Surrogate-model predictions

Task: estimate the ML-predicted r2SCAN+rVV10 result for P-3m1 HfTe2(0001) on R-3m Th3N4(0001) (remark: this method failed a lab check: work of separation).
Answer: work of interfacial separation 0.6 J/m2

Task: estimate the ML-predicted r2SCAN+rVV10 result for rhombohedral RbTbS2(10-14) covered by rutile RuO2(110) (remark: this method failed a lab check: work of separation).
Answer: work of interfacial separation 1.1 J/m2

Task: estimate the ML-predicted r2SCAN+rVV10 result for trigonal Te(10-10) covered by orthorhombic Zr2Se(010) (remark: this method failed a lab check: work of separation).
Answer: work of interfacial separation 2.4 J/m2

Task: estimate the ML-predicted r2SCAN+rVV10 result for rhombohedral Ba2NF(10-14) covered by orthorhombic Al4CO4(010).
Answer: work of interfacial separation 0.5 J/m2

Task: estimate the ML-predicted r2SCAN+rVV10 result for xenotime TbPO4(100) covered by cubic V3Sb(111) (remark: this method failed a lab check: work of separation).
Answer: work of interfacial separation 1.7 J/m2

Q: What does ML-predicted r2SCAN+rVV10 give for cubic C(110) covered by WC-type MoP(10-11) (remark: this method failed a lab check: work of separation)?
A: The work of interfacial separation is 4.3 J/m2.

Task: estimate the ML-predicted r2SCAN+rVV10 result for tetragonal AgLaOS(102) covered by trigonal MgI2(01-11).
Answer: work of interfacial separation 0.7 J/m2

Q: What does ML-predicted r2SCAN+rVV10 give for 413 MAX phase AlTi4N3(0001) covered by hexagonal Zr5Si3(10-10)?
A: The work of interfacial separation is 4.5 J/m2.

Task: estimate the ML-predicted r2SCAN+rVV10 result for 1T-PdTe2(0001) covered by bcc W(110).
Answer: work of interfacial separation 2.4 J/m2

Task: estimate the ML-predicted r2SCAN+rVV10 result for Pa-3 PdSb2(100) on Pm-3m Pd3Sn(100).
Answer: work of interfacial separation 2.7 J/m2

Task: estimate the ML-predicted r2SCAN+rVV10 result for Cmcm HfSi2(010) on Pm-3m YZn(100).
Answer: work of interfacial separation 3.9 J/m2

Q: What does ML-predicted r2SCAN+rVV10 give for Sb(0001) on ZrO2(110) (polar orthorhombic hafnia structure) (remark: this method failed a lab check: a work of adhesion's change between two substrates)?
A: The work of separation (WoS) is 0.5 J/m2.

Q: What does ML-predicted r2SCAN+rVV10 give for Cd(0001) on B-ended MgB2(0001) (aluminium diboride structure) (remark: this method has passed no lab check, and failed one on pairs that react)?
A: The work of separation (WoS) is 2.1 J/m2.

Q: What does ML-predicted r2SCAN+rVV10 give for C2/m Ni3Sn4(001) on R-3m HgIn(11-20)?
A: The work of interfacial separation is 1.5 J/m2.

Q: What does ML-predicted r2SCAN+rVV10 give for rhombohedral Ti8C5(01-15) covered by β-WP2(010)?
A: The work of interfacial separation is 3 J/m2.

Task: estimate the ML-predicted r2SCAN+rVV10 result for hexagonal CaAgAs(10-10) covered by orthorhombic PdGe(101) (remark: this method failed a lab check: work of separation).
Answer: work of interfacial separation 1.8 J/m2